1. Nb5CuSi2 [Pbam]: ML-PBEsol K_0 197 GPa